Rough figures, taken from calculations and perturbed at random.

Note that the approximate PBE0 pair binding energy for (P$_\text{Si}$-V$_\text{O}$)$^{+}$ formed from P$_\text{Si}^{+}$ + V$_\text{O}^{0}$ (> 0 is attractive) for a P–vacancy defect pair (P$_\text{Si}$–V$_\text{O}$) in ZrSiO$_4$ (I4$_1$/amd) is 0.87 eV.
Estimated pair binding energy for (Cu$_\text{Ga}$-Mg$_\text{Ga}$)$^{-}$ formed from Cu$_\text{Ga}^{0}$ + Mg$_\text{Ga}^{-}$ (> 0 is attractive) for a Cu–Mg defect pair (Cu$_\text{Ga}$–Mg$_\text{Ga}$) in cubic GaAs (approximate HSE06): -0.1 eV.
Note that the approximate HSE06 pair binding energy for (C$_\text{Al}$-Y$_\text{Al}$)$^{+}$ formed from C$_\text{Al}^{+}$ + Y$_\text{Al}^{0}$ (> 0 is attractive) for a C–Y defect pair (C$_\text{Al}$–Y$_\text{Al}$) in alpha-Al$_2$O$_3$ is about 0.52 eV.
Question: For a N–Y defect pair (N$_\text{O}$–Y$_\text{Zr}$) in zircon (ZrSiO$_4$) (remark: the host may rearrange around N_O–Y_Zr(+1)), what is the pair binding energy for (N$_\text{O}$-Y$_\text{Zr}$)$^{+}$ formed from N$_\text{O}^{2+}$ + Y$_\text{Zr}^{-}$ (> 0 is attractive) in approximate PBE0? Answer: about 0.72 eV.
The approximate r2SCAN pair binding energy for (Mg$_\text{Zn}$-Na$_\text{Zn}$)$^{-}$ formed from Mg$_\text{Zn}^{0}$ + Na$_\text{Zn}^{-}$ (> 0 is attractive) for Mg on Zn's site next to Na on Zn's site in wurtzite ZnO (P63mc) (remark: a level of Na_Zn may be missing) is 0.2 eV.
Note that the approximate r2SCAN pair binding energy for (Ge$_\text{La}$-V$_\text{La}$)$^{+}$ formed from Ge$_\text{La}^{+}$ + V$_\text{La}^{0}$ (> 0 is attractive) for a Ge–vacancy defect pair (Ge$_\text{La}$–V$_\text{La}$) in A-type La$_2$O$_3$ (remark: the host may rearrange around Ge_La–v_La(+1); Ge_La–v_La can rearrange into a lower defect; the host may rearrange around v_La(0)) is 0.23 eV.
Note that the approximate r2SCAN pair binding energy for (Ca$_\text{Al}$-Hf$_\text{Al}$)$^{-}$ formed from Ca$_\text{Al}^{-}$ + Hf$_\text{Al}^{0}$ (> 0 is attractive) for a Ca–Hf defect pair (Ca$_\text{Al}$–Hf$_\text{Al}$) in alpha-Al$_2$O$_3$ (R$\bar{3}$c) is about 0.2 eV.
Entry for P on Si's site next to Sn on Si's site in alpha-quartz SiO2 (P3221): approximate PBE0 pair binding energy for (P$_\text{Si}$-Sn$_\text{Si}$)$^{+}$ formed from P$_\text{Si}^{+}$ + Sn$_\text{Si}^{0}$ (> 0 is attractive) = 0.48 eV.
With approximate PBE0, the pair binding energy for (Zn$_\text{Al}$-Zr$_\text{Al}$)$^{-}$ formed from Zn$_\text{Al}^{-}$ + Zr$_\text{Al}^{0}$ (> 0 is attractive) for a Zn–Zr defect pair (Zn$_\text{Al}$–Zr$_\text{Al}$) in α-Al$_2$O$_3$ (R$\bar{3}$c) is 0.16 eV.
Next is a Cl–Si defect pair (Cl$_\text{O}$–Si$_\text{Zn}$) in wurtzite ZnO (P6$_3$mc), where approximate HSE06 puts the pair binding energy for E$_F$ = E$_v$ + E$_g$/2 (> 0 is attractive) at about -1.25 eV.
Method: approximate PBE0; property: pair binding energy for (B$_\text{N}$-V$_\text{N}$)$^{2-}$ formed from B$_\text{N}^{-}$ + V$_\text{N}^{-}$ (> 0 is attractive); structure: a B–vacancy defect pair (B$_\text{N}$–V$_\text{N}$) in h-BN (P6$_3$/mmc) (remark: B_N–v_N(-2) has rearranged away from the named sites); value: 1.05 eV.
The value we adopt for the approximate HSE06 pair binding energy for p-type limit, E$_F$ = E$_v$ (> 0 is attractive) of a vacancy–H defect pair (V$_\text{Si}$–H$_\text{i}$) in beta-Si$_3$N$_4$ (P6$_3$/m) (remark: the host may rearrange around v_Si–H_i(+1); v_Si can rearrange into a lower defect) is about 1.47 eV.
Approximate HSE06 puts the pair binding energy for (Sb$_\text{Si}$-V$_\text{Ge}$)$^{2-}$ formed from Sb$_\text{Si}^{+}$ + V$_\text{Ge}^{3-}$ (> 0 is attractive) for a Sb–vacancy defect pair (Sb$_\text{Si}$–V$_\text{Ge}$) in zinc-blende SiGe (F$\bar{4}$3m, long-range-ordered alloy) (remark: Sb_Si–v_Ge(-2) can rearrange into a lower defect; Sb_Si–v_Ge can rearrange into a lower defect; v_Ge(-3) can rearrange into a lower defect) at 1.41 eV.
For a C–W defect pair (C$_\text{O}$–W$_\text{Hf}$) in hafnium zirconium oxide HfZrO$_4$ (Pc, long-range-ordered alloy), the pair binding energy for (C$_\text{O}$-W$_\text{Hf}$)$^{0}$ formed from C$_\text{O}^{2-}$ + W$_\text{Hf}^{2+}$ (> 0 is attractive) at the approximate HSE06 level of theory is about 3.27 eV.
Property: pair binding energy for (V$_\text{O}$-V$_\text{O}$)$^{+}$ formed from V$_\text{O}^{0}$ + V$_\text{O}^{+}$ (> 0 is attractive); system: an oxygen divacancy (V$_\text{O}$–V$_\text{O}$) in cubic Sc$_2$O$_3$ (Ia$\bar{3}$); approximate PBE0 value: 0.5 eV.
The approximate HSE06 pair binding energy for p-type limit, E$_F$ = E$_v$ (> 0 is attractive) for Al on Si's site next to interstitial O in diamond cubic Si (Fd-3m) is about 0.4 eV.
